ML estimates for known or invented materials (not calculations)

NiMn/a-Al2O3 interface | ML-r²SCAN (remark: a learned potential made the glass) | unrelaxed work of separation: 1.52 J/m^2
crystalline Hf3Ti/a-Al2O3 interface | ML-r²SCAN (remark: a learned potential made the glass) | unrelaxed work of separation: 4.18 J/m^2
AuSb on amorphous Al2O3 | ML-r²SCAN (remark: a learned potential made the glass) | unrelaxed work of separation: 0.28 J/m^2
largely disordered BaRu/a-HfO2 interface, interfacial oxygen 7 nm⁻² | ML-r²SCAN (remark: a learned potential made the glass) | unrelaxed work of separation: 2.74 J/m^2
crystalline Os/a-ZrO2 interface | ML-r²SCAN (remark: a learned potential made the glass) | unrelaxed work of separation: 1.74 J/m^2
crystalline Pt3W/a-ZrO2 interface | ML-r²SCAN (remark: a learned potential made the glass) | unrelaxed work of separation: 2.52 J/m^2
crystalline La3Pd/a-HfO2 interface | ML-r²SCAN (remark: a learned potential made the glass) | unrelaxed work of separation: 3.39 J/m^2
largely disordered Au3Y/a-ZrO2 interface, interfacial oxygen 7 nm⁻² | ML-r²SCAN (remark: a learned potential made the glass) | unrelaxed work of separation: 4.01 J/m^2